Machine-learning estimates, not calculations

| Formula | Symmetry | Case | Functional | Result |
|---|---|---|---|---|
| zinc-blende SiGe | F-43m | Sn_Ge-Li_i pair, an ordered alloy | surrogate HSE06 | Fermi-level-dependent binding energy at the conduction band's bottom 0.09 eV |
| HfZrO4 | Pc | Mg-on-Zr substitution as a nearest neighbour of a single Zn atom replacing Zr, an ordered alloy | estimated HSE06 | pair binding energy (Mg_Zr(0) + Zn_Zr(0) → Mg_Zr–Zn_Zr(0)) 1.42 eV |